Estimates for ideal, clean interfaces

Crystal, Theory, Remark, Work of separation [J/m²]
CuZn(110)–MoB(112) (α-MoB structure) interface, ML-r²SCAN+rVV10, "this method has passed no lab check, and failed one on pairs that react", 3.32
tetragonal V₃S(100) on hexagonal ZrB₂(10-11), ML-r²SCAN+rVV10, -, 3.55
cubic ZrRh₃(100) on tetragonal AgAlSe₂(101), ML-r²SCAN+rVV10, this method failed a lab check: work of separation, 2.33
P63/mmc Lu(10-10) on P4/nmm LaOCl(001), ML-r²SCAN+rVV10, this method failed a lab check: work of separation, 0.69
hexagonal AuSn(0001) on orthorhombic CaAg(001), ML-r²SCAN+rVV10, -, 2.34
hexagonal Ti₅Si₃(10-10) on hexagonal Pt₂Ge(10-10), ML-r²SCAN+rVV10, -, 4.7
P6/mmm BaAg5(10-10) on Pm-3m TbZn(100), ML-r²SCAN+rVV10, -, 2.18
hexagonal CuS(0001) on tetragonal PdHg(101), ML-r²SCAN+rVV10, -, 1.44
Pm-3m YPt3(110) on P63/mmc Cr2AlC(10-10), ML-r²SCAN+rVV10, -, 3.19
tetragonal TaO₂(110) on cubic La(111), ML-r²SCAN+rVV10, -, 2.44
P42/nmc Nb4O5(100) on P6/mmm ScB2(10-11), ML-r²SCAN+rVV10, -, 3.03
tetragonal CdAs₂(110) on tetragonal SnO₂(100), ML-r²SCAN+rVV10, -, 0.81
cubic Ac(111) on trigonal MgO₂H₂(0001), ML-r²SCAN+rVV10, this method failed a lab check: work of separation, 0.4
cubic Al(111) on orthorhombic PbCl₂(001), ML-r²SCAN+rVV10, this method failed a lab check: work of separation, 0.45
hexagonal Pt₂Si₃(0001) on hexagonal WC(10-10), ML-r²SCAN+rVV10, -, 3.04
tetragonal Gd₂BiO₂(103) on tetragonal TaP(001), ML-r²SCAN+rVV10, -, 2.9